Formula & Space group & System & Method & Remark & Result \\
\hline
ordered CdSe₀.₈₇₅Te₀.₁₂₅(331) surface & F-43m, no. 216 & - & ML-r²SCAN & - & surface energy σ 0.4 J m-2 \\
crystalline TiPt on amorphous Al2O3 & - & - & ML-r²SCAN & a learned potential made the glass; this method failed a lab check & effective workfunction Φ_eff 4.2 eV \\
fcc Ag(100) on top of tetragonal TeO₂(101) & - & - & ML-r2SCAN+rVV10 with HSE06 band edges & this method failed a lab check & Schottky barrier height for electrons 1.3 eV \\
Zr₁₂Sc₁₈Si₁₉ (zirconium scandium silicide) & P2, no. 3 & (10-1) surface plane & ML-r²SCAN & - & E_vac − E_F 3.6 eV \\
CuInSnSe₄ (copper indium tin selenide) & I-4, no. 82 & H interstitial (Hᵢ) & an ML model of the study of a defect (r2SCAN, against HSE06's band edges) & further charges may be stable & defect formation energy for a midgap Fermi level, minimized over the allowed atomic chemical potentials 1.2 eV \\
Ba₂Sr₇Ca₁₄Cu₆Ag₁₅ & P-3m1, no. 164 & - & ML-r²SCAN & - & ΔH_f -0.2 eV/atom \\
MnCuV(PO₄)₂F₂ & P-1, no. 2 & at a temperature of 300 K & ML-r2SCAN+U & - & k_L (no isotope scattering) 4 W/(m K) \\
CsAlSe₂ (cesium aluminum selenide) & R-3m, no. 166 & - & ML-r²SCAN & - & predicted E_g 2.4 eV \\